Values estimated by a neural network for real and hypothetical materials (not simulated directly):

According to ML-DFT-r2SCAN, a-Ga0.88Y0.12O1.5 (remark: a learned potential made the glass) has a dielectric constant κ (static) of 12.
According to ML-DFT-r2SCAN, a-Nb0.73Ti0.27O2.365 (remark: a learned potential made the glass) has a dielectric constant κ (static) of 26.